Values estimated by a neural network:

When rhombohedral TiAlGa4Si4Au4 [No. 160] is calculated with ML-r²SCAN, the smallest principal Drude plasma energy ħω_p is 1.80 eV.